Within ML-HSE06+SOC, the junction between InSb₀.₅₆₂₅P₀.₄₃₇₅ and Al₀.₅₆₂₅Ga₀.₄₃₇₅As₀.₁₂₅Sb₀.₈₇₅ on In₀.₉₃₇₅Ga₀.₀₆₂₅Sb(001) (remark: this method failed a lab check) is found to have a valence-band edge of InSb₀.₅₆₂₅P₀.₄₃₇₅ above that of Al₀.₅₆₂₅Ga₀.₄₃₇₅As₀.₁₂₅Sb₀.₈₇₅ of -0.14 eV.
Si0.34375Ge0.65625/Al0.25Ga0.75P0.6875Sb0.3125 on Al0.375Ga0.625As(001) was studied in ML-HSE06+SOC (remark: this method failed a lab check), where its valence-band edge of Si₀.₃₄₃₇₅Ge₀.₆₅₆₂₅ above that of Al₀.₂₅Ga₀.₇₅P₀.₆₈₇₅Sb₀.₃₁₂₅ equals 0.28 eV.